Surrogate-model predictions.

Rb3TlGe4Se10 (R3), temperature: 300
functional: ML-r2SCAN+rVV10
r2SCAN-BTE orientationally averaged lattice thermal conductivity at 300 K in the isotopically pure limit: 0.240 W/(m·K)